| Crystal | Space group | Theory | Result |
|---|---|---|---|
| Cs3Ti8Fe4C3O5 | P-3m1 | ML-r²SCAN | enthalpy of formation -1.3 eV per atom |
| monolayer BiOI on Pd(110) | - | ML-r²SCAN+rVV10 | unrelaxed W_sep 1.1 J/m2 |